Estimates for ideal, clean interfaces

orthorhombic IrGe(011) deposited on orthorhombic Ta3S2(010) was studied in surrogate r²SCAN+rVV10, where its separation work equals 0.77 J/m2.